Properties predicted by machine learning for possibly hypothetical materials (not first-principles results)

Formula; Space group; System; Theory; Remark; Result
Ta3B4 deposited on AlGaN2(0001); -; -; ML-r2SCAN with HSE06 band edges; this method failed a lab check; ΦBn 2.27 eV
ordered Pt2In0.5Al2.5; #123; -; ML-r²SCAN; -; modulus of rigidity 43.5 GPa
strontium selenogallate (SrGa2Se4); #66; (011) surface plane; ML-RPBE; -; CO adsorption energy (RPBE) -0.23 eV
Fm-3m Rh(110) on a Fd-3m ZnAl2S4(110) substrate; -; -; ML-r2SCAN+rVV10; this method failed a lab check; work per unit area to separate the interface into two free surfaces 2.08 J/m²
amorphous Hf0.63Zr0.37O1.29N0.48; -; -; ML-r2SCAN+rVV10; a learned potential made the glass; formation energy -3.13 eV atom⁻¹
Ti2Ta2SiB6; #187; -; ML-r²SCAN; -; compression modulus 255 GPa
Hf2Ni deposited on β-Ga2O3(-201); -; -; ML-r²SCAN; -; interfacial energy σ -4.60 J/m²
LaY2Mg3; #123; -; ML-r²SCAN; -; modulus of rigidity 22.8 GPa
Th4Zn3Si3NiGe9; #107; -; ML-PBEsol+SOC; -; electrical resistivity at 300 K 41.4 μΩ-cm
Cs2Sn(PO3)4; #2; (001) surface plane, from the bulk band edges; ML-r2SCAN+U; -; VBM depth below vacuum 6.14 eV
ScCu on AlP(001); -; -; ML-r²SCAN; -; interfacial energy σ -0.53 J/m²
amorphous Al2O3–B2O3–SiO2 (46.2 mol% Al2O3, 46.2 mol% B2O3, 7.7 mol% SiO2); -; -; ML-r2SCAN+rVV10; a learned potential made the glass; formation energy -2.85 eV atom⁻¹
amorphous TiO2–CaO (72 mol% TiO2, 28 mol% CaO); -; -; ML-r2SCAN+rVV10; a learned potential made the glass; formation energy -3.37 eV atom⁻¹
MgIn deposited on GaP(001); -; -; ML-r²SCAN; -; interfacial energy σ 0.38 J/m²
Rb2Sb3; Fmmm; O on Sb's site, in the growth that favours it most; ML-r2SCAN+rVV10 with HSE06 band edges; further charges may be stable; defect formation energy at mid-gap 1.42 eV
CsVHP3O10; C2/c; -; ML-r2SCAN+U; -; compression modulus 44.3 GPa
P21/m HfTe3(001) on P4mm PbTiO3(100); -; -; ML-r2SCAN+rVV10 with HSE06 band edges; this method failed a lab check; ΦBn 2.17 eV
As(0001)/1L HfS2 junction; -; -; ML-r2SCAN+rVV10; -; unrelaxed W_sep 0.28 J/m²
Fm-3m Au(111) on a Pnma MoO3(100) substrate; -; -; ML-r2SCAN+rVV10; this method failed a lab check; work per unit area to separate the interface into two free surfaces 0.44 J/m²
P6_3/mmc Mo2GaC(0001)/Amm2 BaTiO3(100) stack; -; -; ML-r2SCAN+rVV10 with HSE06 band edges; this method failed a lab check; ΦBn 0.32 eV
amorphous Sb38Al32In11Se19; -; -; ML-r2SCAN+rVV10; a learned potential made the glass; material density 5.06 g/cc
Mg4Ga5Mn3; #187; -; ML-r²SCAN; -; modulus of rigidity 41.8 GPa
Ca20Ga7Fe8Co; #38; -; ML-r²SCAN; -; electrical resistivity at 300 K 122 μΩ-cm
Ni3MoO6; P-3m1; -; ML-r2SCAN+U; -; electron band mass 3.3 m₀